Estimates for ideal, clean interfaces

TaSb2(001) [C2/m]/LuNbO4(010) [C2/c] by ML-estimated r2SCAN+rVV10 (remark: this method failed a lab check: work of separation) → separation work 1.11 J/m2
CuAl2(110) [I4/mcm]/Ni3Sn4(001) [C2/m] by ML-estimated r2SCAN+rVV10 → separation work 2 J/m2
Ga(001) [Cmce]/CuSbS2(001) [Pnma] by ML-estimated r2SCAN+rVV10 (remark: this method failed a lab check: work of separation) → separation work 0.57 J/m2
TaN(100) [Fm-3m]/Mo2GaC(0001) [P6_3/mmc] by ML-estimated r2SCAN+rVV10 → separation work 4.17 J/m2
ScPt(110) [Pm-3m]/CuAl2(110) [I4/mcm] by ML-estimated r2SCAN+rVV10 → separation work 2.65 J/m2
CrB4(100) [Pnnm]/InGaN2(100) [Pmc2_1] [wurtzite (11-20)] by ML-estimated r2SCAN+rVV10 (remark: this method failed a lab check: work of separation) → separation work 3.05 J/m2
Ti-terminated Ti3SiC2(0001)/La(001) interface by ML-estimated r2SCAN+rVV10 (remark: this method has passed no lab check, and failed one on pairs that react) → ideal work of separation (W_sep) 2.43 J/m2
Nb2B3(010) [Cmcm]/HfRu(110) [Pm-3m] by ML-estimated r2SCAN+rVV10 → separation work 4.49 J/m2